- K4GeSe4 (space group Pnma, No. 62): ML-r2SCAN+rVV10 formation energy per atom -1.18 eV atom⁻¹
- rutile-type IrO2(100)/Ba(110) interface: ML-r2SCAN+rVV10 (remark: this method failed a lab check) ideal work of separation 3.70 J m-2
- KCoO2 (space group P21/c), (11-1) surface, from the bulk band edges: ML-r2SCAN+U E_vac − E_VBM 4.30 eV
- amorphous SiBLaON (33.4 at.% Si, 5.5 at.% B, 3.4 at.% La, 13.3 at.% O and 44.5 at.% N): ML-r2SCAN+rVV10 (remark: a learned potential made the glass) ρ 3.22 g/cm³